Calculated results with some random noise added

formula	system	method	remark	stabilization energy of the pair in N_C(+1) + v_Si(-1) → N_C–v_Si(0) [eV]
4H-SiC	complex of one N atom in place of a host C atom and the Si vacancy at nearest-neighbour separation	approximate HSE06	N_C–v_Si can rearrange into a lower defect; v_Si can rearrange into a lower defect	2.38